Surrogate-model predictions

With surrogate r2SCAN+rVV10, we obtain for Fddd TiSi2(001) on Fm-3m Ni(100) a work of separation per unit area of 5.05 J m⁻².